Estimates for ideal, clean interfaces

surrogate r2SCAN+rVV10 run on Ca₂Ge(001) (Pnma) on a GdGaO₃(110) (Pnma) substrate finished: ideal work of separation = 1.22 J/m²